crystal, symmetry, functional, remark, result
bcc W(110)/ilmenite-type CaSnO3(0001), -, ML-r2SCAN+rVV10 with HSE06 band edges, this method failed a lab check, hole barrier 4.5 eV
FeCoON, P4/nmm, ML-DFT-r2SCAN, -, interband ε2 (2 eV) 13